Machine-learning estimates (not first-principles results)

ML-r²SCAN run on Cs3GdSb2O6 in P-3m1 finished: valence-band hole effective mass within the ab plane = 1.13 m_e